Values estimated by a neural network for possibly hypothetical materials (not first-principles results):

ML-r²SCAN with HSE06 band edges run on Sr2MgMoO6 (I4/m), Cu on Mg's site, in the growth that favours it most (remark: further charges may be stable) finished: formation energy in the +2 charge state with the Fermi level at the valence band maximum = -2.68 eV